# Approximate values from a learned model (not simulated directly)

## Ta4FePt [I422]
ML-r2SCAN meta-GGA results
plasma frequency: 2.8 eV

## H2ICl2 [C2/c]
ML-HSE06 hybrid DFT results
predicted band gap: 1.8 eV

## TiInB [P2/m]
ML-DFT (PBEsol) results
formation energy: -0.6 eV/atom

## Rb4PuF10 [C2/m]
ML-r2SCAN+U results
formation energy: -3.1 eV/atom

## amorphous Ge55Ti21Sr18Ta6 oxide
ML-r2SCAN with HSE06's shift results
remark: a learned potential made the glass; this method failed a lab check
predicted Tauc gap: 4.6 eV

## FrNa2TaSe4 [I-42m]
ML-r2SCAN+rVV10 results
predicted band gap: 2.4 eV

## AgIrIn [P-62m]
ML-r2SCAN meta-GGA results
shear modulus: 43 GPa

## LaBe2B3O8 [P1]
ML-HSE06 with spin-orbit coupling results
predicted band gap: 7.0 eV

## Mg2AuSb [Cmcm], neutral Au vacancy, Au-rich
ML-r2SCAN meta-GGA results
formation energy: 1.2 eV

## W2O3I4 [R-3m]
ML-r2SCAN+U results
shear modulus: 19 GPa

## Ca2N deposited on InGaP2 (001)
ML-r2SCAN meta-GGA results
interface energy: -0.8 J/m²

## Sr2RuGe2Si [P63/mmc]
ML-r2SCAN meta-GGA results
shear modulus: 34 GPa

## Pa3Fe6Si2Sn5Au6 [Fm-3m]
ML-DFT (PBEsol) results
predicted band gap: 0.0 eV

## ThIr2AlSi [P4/nmm], (113) face
ML-r2SCAN meta-GGA results
surface energy: 1.8 J/m2

## CuRu [C2/c]
ML-r2SCAN meta-GGA results
plasma frequency: 5.1 eV

## Sr3CuN2 [C2/c], (110) face
ML-RPBE results
adsorption energy of H by RPBE: -0.8 eV